Estimated by a model fitted to DFT

surrogate HSE06 gives a complex of an extra, interstitial Co atom and a Cu interstitial in diamond a binding energy (positive if they attract) (Co_i(0) + Cu_i(0) → Co_i–Cu_i(0)) of 2.22 eV.
surrogate HSE06 gives niobium substituting for tungsten beside fluorine substituting for sulfur in bulk 2H-WS2 (remark: shallow levels aren't counted) a transition level above valence band (0/-1) of 1.24 eV.
ML-estimated HSE06 predicts that Si on Sb's site next to interstitial N in zinc-blende GaSb (remark: shallow levels aren't counted) has a 0/-2 level relative to the VBM of 0.56 eV.
ML-HSE06 gives Si at a Ga site next to a N_i interstitial in monoclinic Ga2O3 (remark: shallow levels aren't counted) a +2/+1 level, VBM-referenced of 1.93 eV.
ML-estimated HSE06 predicts that the O_i defect with an empty Ge lattice site as its nearest neighbour in quartz-type GeO2 (remark: shallow levels aren't counted) has a 0/-1 thermodynamic level below the CBM of 2.04 eV.
ML-HSE06 predicts that B on Si's site next to W on Si's site in SiGe, ordered as zinc blende (the real alloy is random) has a binding energy at E_F = the conduction band's bottom of 0.08 eV.
ML-estimated DFT-HSE06 gives interstitial vanadium adjacent to interstitial nitrogen in monoclinic hafnium oxide [P21/c, monoclinic] a binding energy of the complex (energy released on pairing) for (N_i–vanadium_i)^{•••••} formed from N_i^{••} + vanadium_i^{•••} of -1.08 eV.
estimated HSE06 gives vacancy-assisted Cd on Ga sites (with V_Ga) carrying total charge -4 in GaN [P63mc] (wurtzite) an activation energy for migration of 2.25 eV.
ML-predicted HSE06 gives the nearest-neighbour pair of interstitial N and interstitial Mn in ceria (CeO2) a binding energy for Mn_i(-1) + N_i(-1) → Mn_i–N_i(-2) of 0.52 eV.
ML-HSE06 predicts that N at an interstitial site immediately neighbouring one Cr atom in an interstitial position in 2H-WSe2 has a binding energy of the complex formed via Cr_i(+1) + N_i(-1) → Cr_i–N_i(0) of 1.34 eV.
surrogate HSE06 gives the nearest-neighbour pair of an interstitial N atom and interstitial Cr in alpha-Ge (remark: shallow levels aren't counted) a position of the +1/0 level above the VBM of 0.58 eV.
ML-HSE06 predicts that a nearest-neighbor pair of an extra, interstitial C atom and a Ca atom occupying a Si site in alpha-quartz SiO2 [P3221] (remark: shallow levels aren't counted) has a transition level above valence band (+2/+1) of 0.97 eV.
surrogate HSE06 predicts that substitutional Be on the Sc sublattice next to C in place of one O atom in bixbyite Sc2O3 (remark: shallow levels aren't counted) has a -1/-3 thermodynamic level (from VBM) of 4.04 eV.
surrogate HSE06 predicts that the B_Mg-S_O pair in MgO [Fm-3m] has a binding energy (positive if they attract) (between neutral defects) of 1.5 eV.
ML-HSE06 predicts that As on Si's site next to Ge on Si's site in silicon has a binding energy (positive if they attract) (Fermi level at the conduction band's bottom) of -0.01 eV.
ML-predicted HSE06 gives the Sn_Al substitutional defect paired with the Li_i defect at nearest-neighbour distance in wurtzite AlN a complex binding energy for total charge -2 of 1.22 eV.